Machine-learning estimates, not calculations

ML-predicted HSE06 predicts that a complex of the Mo_In substitutional defect and the N interstitial at nearest-neighbour separation in bixbyite In2O3 (remark: shallow levels aren't counted) has a transition level above valence band (+4/+2) of 0.53 eV.